Estimated by a model fitted to DFT

{"compound": "Cr5B3(112) [I4/mcm]/TmTl(100) [Pm-3m] interface", "method": "estimated r²SCAN+rVV10", "interfacial work of separation [J/m2]": 3.74}
{"compound": "P63/mmc Er(0001) on Fm-3m SrO(100)", "method": "estimated r²SCAN+rVV10", "remark": "this method failed a lab check: work of separation", "interfacial work of separation [J/m2]": 1.21}
{"compound": "Pm-3m YbIn(110) on P42/mnm TiO2(110)", "method": "estimated r²SCAN+rVV10", "remark": "this method failed a lab check: work of separation", "interfacial work of separation [J/m2]": 1.91}
{"compound": "La(100) [Fm-3m]/NdN(100) [Fm-3m] interface", "method": "estimated r²SCAN+rVV10", "remark": "this method failed a lab check: work of separation", "interfacial work of separation [J/m2]": 1.81}
{"compound": "Mo3Te4(10-11) [R-3]/SrCl2(110) [Fm-3m] interface", "method": "estimated r²SCAN+rVV10", "remark": "this method failed a lab check: work of separation", "interfacial work of separation [J/m2]": 0.41}
{"compound": "ScGe2(010) [Cmcm]/RbO(011) [Immm] interface", "method": "estimated r²SCAN+rVV10", "remark": "this method failed a lab check: work of separation", "interfacial work of separation [J/m2]": 0.53}
{"compound": "Pm-3m SrHg(110) on P43212 Cu2S(100)", "method": "estimated r²SCAN+rVV10", "remark": "this method failed a lab check: work of separation", "interfacial work of separation [J/m2]": 1.88}
{"compound": "V6Si5(010) [Ibam]/ScPt3(100) [Pm-3m] interface", "method": "estimated r²SCAN+rVV10", "interfacial work of separation [J/m2]": 4.58}
{"compound": "CoPt(100) [P4/mmm]/Sr2NBr(10-14) [R-3m] interface", "method": "estimated r²SCAN+rVV10", "remark": "this method failed a lab check: work of separation", "interfacial work of separation [J/m2]": 1.55}
{"compound": "Fm-3m Mg2Ge(111) on Fm-3m PbTe(111)", "method": "estimated r²SCAN+rVV10", "interfacial work of separation [J/m2]": 0.81}
{"compound": "CuS2(100) [Pa-3]/RbF(100) [Fm-3m] interface", "method": "estimated r²SCAN+rVV10", "remark": "this method failed a lab check: work of separation", "interfacial work of separation [J/m2]": 0.31}
{"compound": "ScGe(010) [Cmcm]/Si(100) [Fd-3m] interface", "method": "estimated r²SCAN+rVV10", "remark": "this method failed a lab check: work of separation", "interfacial work of separation [J/m2]": 2.48}
{"compound": "BiVO4(010) [Pbcn]/Sr2Ge(100) [Pnma] interface", "method": "estimated r²SCAN+rVV10", "interfacial work of separation [J/m2]": 1.21}
{"compound": "Ti5Al2C3(0001) [R-3m]/ZrAl3(101) [I4/mmm] interface", "method": "estimated r²SCAN+rVV10", "interfacial work of separation [J/m2]": 3.53}
{"compound": "Sr(001) coating on Mo2C(111)", "method": "estimated r²SCAN+rVV10", "remark": "this method has passed no lab check, and failed one on pairs that react", "interfacial work of separation [J/m2]": 1.92}
{"compound": "La2Sn2O7(100) [Fd-3m]/SrWO4(001) [I4_1/a] interface", "method": "estimated r²SCAN+rVV10", "interfacial work of separation [J/m2]": 1.2}